ML estimates for real and hypothetical materials (not simulated directly)

We ran ML-r2SCAN on the tetragonal BaSrCaH2Se2 (110) surface in I4mm and found that its ionization potential is 4.81 eV.
When the trigonal ordered Cd0.5Zn0.5O (01-11) surface in P3m1 is calculated with ML-r2SCAN+rVV10, the ionization potential is 5.56 eV.
When the rhombohedral ordered Hf0.25Ti0.75O2 (3-1-21) surface in R3 is calculated with ML-r2SCAN+U, the ionization potential is 7.55 eV.
We ran ML-r2SCAN+rVV10 on the monoclinic Cu2BaSiS4 (110) surface in Pc and found that its ionization potential is 4.24 eV.
When the (130) surface of Mg4LaSbSe4 in I4/m is calculated with ML-r2SCAN+rVV10, the ionization potential is 4.34 eV.
We ran ML-r2SCAN+rVV10 on the orthorhombic SrSb2Te4 (101) surface in Pnma and found that its ionization potential is 4.95 eV.
When the monoclinic NH4AlGeO4 (010) surface in Cc is calculated with ML-r2SCAN, the ionization potential is 6.62 eV.
We ran ML-r2SCAN on a (011)-oriented surface of orthorhombic Y2O2(CN2) in Immm and found that its ionization potential is 5.79 eV.